ML-r2SCAN meta-GGA predicts that monoclinic Ga₃Al₂La₁₀N₅O₁₅ (space group C2/c) has a Debye temperature of the mean phonon frequency of 598 K. ML-r²SCAN+rVV10 gives tetragonal magnesium thiogallate (space group I4̄2m) a Debye temperature of the mean phonon frequency of 459 K. ML-r2SCAN meta-GGA gives hexagonal GaFeNd₃S₇ (space group P6₃) a Debye temperature of the mean phonon frequency of 363 K. ML-r²SCAN+rVV10 gives CuVSe2 (space group P-4m2) a Debye temperature of the mean phonon frequency of 320 K. ML-r2SCAN meta-GGA predicts that chkalovite (BeNa₂Si₂O₆) has a Debye temperature of the mean phonon frequency of 937 K. ML-r2SCAN meta-GGA gives hexagonal W₃Zn₂Se₈ (space group P6₃mc) a Debye temperature of the mean phonon frequency of 336 K. ML-r2SCAN meta-GGA predicts that orthorhombic SnB₂ (space group Pnma) has a Debye temperature of the mean phonon frequency of 889 K. ML-r2SCAN meta-GGA predicts that trigonal Bi₂SnBe (space group P3̄m1) has a Debye temperature of the mean phonon frequency of 273 K.